compound  space group  theory  vibrational free energy at 50 K [meV atom⁻¹]
Y2TiO5  Cmcm  ML-DFT-r2SCAN  64.7
LaNi2O2  I41/amd  ML-DFT-r2SCAN  47.2
Ba5P2O2  Ima2  ML-r2SCAN+rVV10  25.4
Ba2BNbO6  P21/c  ML-r2SCAN+U  71.7
Ce9Cu2O20  I41/a  ML-r2SCAN+U  55.1
NiHf2N4H2  Pnnm  ML-DFT-r2SCAN  123.4
BaCo2(PO4)2  P21/c  ML-r2SCAN+U  82.2
BTiF6  R-3m  ML-DFT-r2SCAN  72.7
Ca3Zn(OH)6Cl2  R-3m  ML-DFT-r2SCAN  137.8
BaB2Se6  Cmce  ML-DFT-r2SCAN  41.5
CuAsS  Pca21  ML-DFT-r2SCAN  34.0
Zr2SiSn2GeO12  P-6  ML-r2SCAN+U  77.5
La4SbTeS2Cl3  Cc  ML-DFT-r2SCAN  25.1
TaIn3  Fmmm  ML-DFT-r2SCAN  20.0
Sc2BeSi2  C2/m  ML-DFT-r2SCAN  55.7
GdYSe2Br2  Pbcm  ML-r2SCAN+rVV10  21.4